Estimates, from a fitted model

Students should remember that TiPd$_2$ has an ML-estimated C_11 of 242 GPa.

Students should remember that LiGd(TeO$_3$)$_2$ has an ML-estimated band gap of 4.50 eV.